ML-r²SCAN gives the intermetallic Mn2Ag(011) surface (Cmcm) a γ_surf of 1.4 J/m².
ML-r²SCAN predicts that Sm2CrFe3 (P63/mmc) has a plasma energy of 2.2 eV.